Estimated by a model fitted to DFT

{"formula": "α-GaN", "case": "Si incorporated on the Ga sublattice complexed with Nb incorporated on the Ga sublattice", "xc": "ML-HSE06", "remark": "shallow levels aren't counted", "(2+/+) level's depth below the conduction band minimum [eV]": 0.99}
{"formula": "monoclinic O2Zr", "sg": "P2_1/c", "case": "O self-interstitial complexed with B incorporated on the Zr sublattice", "xc": "ML-estimated HSE06", "association energy (> 0 is attractive) for (B_Zr–O_i)^{+} from B_Zr^{0} + O_i^{+} [eV]": 1.75}
{"formula": "C", "sg": "Fd-3m", "case": "interstitial Cr next to interstitial H", "xc": "ML-HSE06", "association energy (> 0 is attractive) for (Cr_i–H_i)^{+} from Cr_i^{+} + H_i^{0} [eV]": 2.9}
{"formula": "monoclinic HfO2", "sg": "P21/c", "case": "Be on Hf's site next to W on Hf's site", "xc": "ML-HSE06", "association energy (> 0 is attractive) for (Be_Hf–W_Hf)^{3-} from Be_Hf^{2-} + W_Hf^{-} [eV]": -0.21}
{"formula": "4H-CSi", "case": "K incorporated on the C sublattice complexed with As incorporated on the Si sublattice", "xc": "estimated HSE06", "remark": "shallow levels aren't counted", "(2+/+) level relative to the valence band maximum [eV]": 0.81}
{"formula": "BN", "sg": "F-43m", "case": "Co interstitial complexed with O incorporated on the N sublattice", "xc": "ML-estimated HSE06", "association energy (> 0 is attractive) for (O_N–Co_i)^{+} from O_N^{+} + Co_i^{0} [eV]": 0.57}